Machine-learning estimates (not simulated directly).

| Formula | Theory | Remark | Estimated E_g (Tauc) [eV] |
|---|---|---|---|
| melt-quenched amorphous Bi0.68Y0.32O1.5 | ML-r²SCAN with HSE06's shift | a learned potential made the glass; this method failed a lab check | 3.15 |
| melt-quenched amorphous Ga0.16Ge0.22Te0.62 | ML-r²SCAN with HSE06's shift | a learned potential made the glass; this method failed a lab check | 0.62 |
| melt-quenched amorphous Si0.59Ge0.35Ca0.06O1.94 | ML-r²SCAN with HSE06's shift | a learned potential made the glass; this method failed a lab check | 5.62 |
| melt-quenched amorphous LaHfZrOxNy (La:Hf:Zr = 45:29:26, O:N = 50:50) | ML-r²SCAN with HSE06's shift | a learned potential made the glass; this method failed a lab check | 3.04 |
| melt-quenched amorphous Al0.31B0.28Ba0.21Si0.2O1.495 | ML-r²SCAN with HSE06's shift | a learned potential made the glass; this method failed a lab check | 6.35 |
| amorphous Zr39Al37Hf24 oxynitride with 6% N | ML-r²SCAN with HSE06's shift | a learned potential made the glass; this method failed a lab check | 4.57 |
| melt-quenched amorphous Ge0.1Te0.56Se0.34 | ML-r²SCAN with HSE06's shift | a learned potential made the glass; this method failed a lab check | 0.75 |
| melt-quenched amorphous Ti0.47Y0.33Hf0.2O1.835 | ML-r²SCAN with HSE06's shift | a learned potential made the glass; this method failed a lab check | 4.34 |